tetragonal Cr4SrMg3Si4 (P4mm) by ML-r²SCAN -> energy of formation -0.18 eV per atom
amorphous As2O5/Si gate stack by ML-r²SCAN with hybrid band edges (remark: a learned potential made the glass; this method failed a lab check) -> electron barrier 0.83 eV
rhombohedral Pa9Al6Sb4As8Rh3 (R3m) by ML-r²SCAN -> estimated band gap 0.00 eV
orthorhombic GaHo5Y6Te3 (1 3 0) (Cmcm) by ML-r²SCAN+rVV10 -> work function 3.26 eV
tetragonal Ga3Zn4Ca2Si (P-4m2) by ML-r²SCAN -> plasma frequency 5.62 eV
YGa/diamond(100) interface by ML-r²SCAN -> interface energy 3.39 J/m²
triclinic Cr2Mg3S6 (P-1), at 300 kelvin by ML-r²SCAN+rVV10 -> isotopically pure lattice thermal conductivity 5.2 W/(m K)
monoclinic KTl3Se2O6 (C2/m) by ML-r²SCAN -> electronic permittivity 4.03
monoclinic Al2Ag2Se3S (C2), aluminum-site indium, at the defect's most favorable μ limit by ML-r²SCAN with HSE06 band edges (remark: further charges may be stable) -> formation energy with Fermi level in mid gap 0.09 eV
orthorhombic SnZnSr2O5 (Cmc2_1) by ML-r²SCAN (remark: without LO-TO splitting) -> top optical phonon 635 cm⁻¹
Y(0001) on top of rhombohedral perovskite-structured LaAlO3(10−14) by ML-r²SCAN+rVV10 with HSE06 band edges -> electron barrier 0.80 eV
amorphous Si0.9In0.1O1.95/Ge gate stack by ML-r²SCAN with hybrid band edges (remark: a learned potential made the glass; this method failed a lab check) -> electron barrier 3.30 eV
tetragonal Cd2Mg3S5 (I-4m2) by ML-SCAN -> energy of formation -1.29 eV per atom
amorphous Al47Si34Sc19 oxide by ML-r²SCAN (remark: a learned potential made the glass) -> estimated gap with tail states 4.29 eV
1L SnS2 supported on PdTe2 by ML-r²SCAN+rVV10 -> unrelaxed work of separation 0.24 J/m²
cubic V2MgSc (Fm-3m) by ML-r²SCAN -> plasma energy in r2SCAN 2.52 eV